{"compound": "P63/mcm Nb5N6(0001) on Cc Cu2GeS3(010)", "method": "ML-r²SCAN+rVV10 with HSE06 band edges", "remark": "this method failed a lab check", "n-type Schottky barrier height [eV]": 0.41}
{"compound": "Ta2Ni(101) deposited on hexagonal GaN(0001)A", "method": "ML-r²SCAN+rVV10 with HSE06 band edges", "remark": "this method failed a lab check", "n-type Schottky barrier height [eV]": 1.08}
{"compound": "WSi2(101) deposited on monoclinic Al2O3(100)", "method": "ML-r²SCAN+rVV10 with HSE06 band edges", "remark": "this method failed a lab check", "n-type Schottky barrier height [eV]": 3.21}
{"compound": "Bi(01-12) deposited on Bi2S3(100)", "method": "ML-r²SCAN+rVV10 with HSE06 band edges", "remark": "this method failed a lab check", "n-type Schottky barrier height [eV]": -0.16}
{"compound": "Hf5Al3N(10-10) deposited on AgIn5Se8(001)", "method": "ML-r²SCAN+rVV10 with HSE06 band edges", "remark": "this method failed a lab check", "n-type Schottky barrier height [eV]": 0.57}
{"compound": "Im-3m Ta(110) on I4/mmm Ba4As2O(001)", "method": "ML-r²SCAN+rVV10 with HSE06 band edges", "remark": "this method failed a lab check", "n-type Schottky barrier height [eV]": -0.21}
{"compound": "LaGa2(0001) deposited on Al4C3(0001)", "method": "ML-r²SCAN+rVV10 with HSE06 band edges", "remark": "this method failed a lab check", "n-type Schottky barrier height [eV]": 0.48}
{"compound": "V5Si3(110) deposited on AlInAs2(001) [zincblende (100)]", "method": "ML-r²SCAN+rVV10 with HSE06 band edges", "remark": "this method failed a lab check", "n-type Schottky barrier height [eV]": 0.61}
{"compound": "Im-3m Fe(110) on Pmc21 AlGaN2(110) [wurtzite (10-10)]", "method": "ML-r²SCAN+rVV10 with HSE06 band edges", "remark": "this method failed a lab check", "n-type Schottky barrier height [eV]": 1.87}
{"compound": "Bi3Se4(0001) deposited on triclinic HfZrO4(001) [baddeleyite (001)]", "method": "ML-r²SCAN+rVV10 with HSE06 band edges", "remark": "this method failed a lab check", "n-type Schottky barrier height [eV]": 2.05}
{"compound": "Pnma Co2Si(100) on P42/mnm ZnSb2O6(100)", "method": "ML-r²SCAN+rVV10 with HSE06 band edges", "remark": "this method failed a lab check", "n-type Schottky barrier height [eV]": -0.27}
{"compound": "P63/mmc C(0001) on F-43m AlSb(110)", "method": "ML-r²SCAN+rVV10 with HSE06 band edges", "remark": "this method failed a lab check", "n-type Schottky barrier height [eV]": 0.94}
{"compound": "Ccce AuSn4(110) on P63/mmc InSe(0001)", "method": "ML-r²SCAN+rVV10 with HSE06 band edges", "remark": "this method failed a lab check", "n-type Schottky barrier height [eV]": -0.17}
{"compound": "AlB2-type YSi2(10-11) deposited on AgLaOS(001)", "method": "ML-r²SCAN+rVV10 with HSE06 band edges", "remark": "this method failed a lab check", "n-type Schottky barrier height [eV]": 1.42}
{"compound": "Ir2P(111) deposited on BaCO3(001)", "method": "ML-r²SCAN+rVV10 with HSE06 band edges", "remark": "this method failed a lab check", "n-type Schottky barrier height [eV]": 3.59}
{"compound": "NbGe2(10-11) deposited on Ba2NF(10-14)", "method": "ML-r²SCAN+rVV10 with HSE06 band edges", "remark": "this method failed a lab check", "n-type Schottky barrier height [eV]": 0.42}
{"compound": "Pd(100) deposited on Ge(100)", "method": "ML-r²SCAN+rVV10 with HSE06 band edges", "remark": "this method failed a lab check", "n-type Schottky barrier height [eV]": 0.65}
{"compound": "Fm-3m Cu(111) on R-3m RbNdS2(0001)", "method": "ML-r²SCAN+rVV10 with HSE06 band edges", "remark": "this method failed a lab check; 4f levels left out", "n-type Schottky barrier height [eV]": 2.81}
{"compound": "Au(111) deposited on Tb2O2Te(101), fit 4", "method": "ML-r²SCAN+rVV10 with HSE06 band edges", "remark": "this method failed a lab check; 4f levels left out", "n-type Schottky barrier height [eV]": 1.52}
{"compound": "MgB2(10-10) deposited on cubic ZnS(100)", "method": "ML-r²SCAN+rVV10 with HSE06 band edges", "remark": "this method failed a lab check", "n-type Schottky barrier height [eV]": 1.40}
{"compound": "NbIr(101) deposited on ZnGeAs2(110)", "method": "ML-r²SCAN+rVV10 with HSE06 band edges", "remark": "this method failed a lab check", "n-type Schottky barrier height [eV]": 0.46}
{"compound": "ScAl3(111) deposited on trigonal Si3N4(10-10)", "method": "ML-r²SCAN+rVV10 with HSE06 band edges", "remark": "this method failed a lab check", "n-type Schottky barrier height [eV]": 3.73}
{"compound": "TiN(100) deposited on AlGaAs2(001) [zincblende (100)]", "method": "ML-r²SCAN+rVV10 with HSE06 band edges", "remark": "this method failed a lab check", "n-type Schottky barrier height [eV]": 0.89}
{"compound": "TmAu(110) deposited on BaBr2(100)", "method": "ML-r²SCAN+rVV10 with HSE06 band edges", "remark": "this method failed a lab check; 4f levels left out", "n-type Schottky barrier height [eV]": 1.28}
{"compound": "Pm-3m SrHg(110) on R-3m Ba3P2O8(01-15), fit 2", "method": "ML-r²SCAN+rVV10 with HSE06 band edges", "remark": "this method failed a lab check", "n-type Schottky barrier height [eV]": 1.87}
{"compound": "Nb3B4(001) deposited on trigonal SiO2(10-10)", "method": "ML-r²SCAN+rVV10 with HSE06 band edges", "remark": "this method failed a lab check", "n-type Schottky barrier height [eV]": 3.14}
{"compound": "TaAs2(20-1) deposited on LiAlSi(110)", "method": "ML-r²SCAN+rVV10 with HSE06 band edges", "remark": "this method failed a lab check", "n-type Schottky barrier height [eV]": 0.12}
{"compound": "Al(111) deposited on MgI2(01-11), fit 4", "method": "ML-r²SCAN+rVV10 with HSE06 band edges", "remark": "this method failed a lab check", "n-type Schottky barrier height [eV]": 1.90}
{"compound": "HfMo2(111) deposited on Si(111)", "method": "ML-r²SCAN+rVV10 with HSE06 band edges", "remark": "this method failed a lab check", "n-type Schottky barrier height [eV]": 0.34}
{"compound": "Be(10-10) deposited on MgSiN2(100)", "method": "ML-r²SCAN+rVV10 with HSE06 band edges", "remark": "this method failed a lab check", "n-type Schottky barrier height [eV]": 2.86}
{"compound": "ZrIr3(110) deposited on ZnSe(110)", "method": "ML-r²SCAN+rVV10 with HSE06 band edges", "remark": "this method failed a lab check", "n-type Schottky barrier height [eV]": 0.83}
{"compound": "Be(0001) deposited on rhombohedral MoS2(0001)", "method": "ML-r²SCAN+rVV10 with HSE06 band edges", "remark": "this method failed a lab check", "n-type Schottky barrier height [eV]": 0.85}